Rough figures, taken from calculations and perturbed at random

According to approximate hybrid DFT (HSE06), the (Te_{Si}–Sb_{Si}) defect complex in Si has a binding energy (positive if they attract) (Fermi level at mid-gap) of 0.46 eV.

At the approximate hybrid DFT (HSE06) level, the (Cu_{i}–Sc_{Hf}) defect complex in monoclinic HfO2 (P2_1/c, no. 14) shows a binding energy (positive if they attract) (Sc_Hf(-1) + Cu_i(+3) → Sc_Hf–Cu_i(+2)) of 1.22 eV.